Y4SiSe3 (Pm-3m) by ML-DFT-r2SCAN → bulk modulus 79 GPa